Cd4BeS5 (I-4) was studied in ML-r2SCAN meta-GGA, where its κL (avg., isotopically pure, 300 K, r2SCAN-BTE) equals 6.4 W/mK. NaBC (P63/mmc, #194) was studied in ML-HSE06+D3, where its estimated band-gap energy equals 1.50 eV.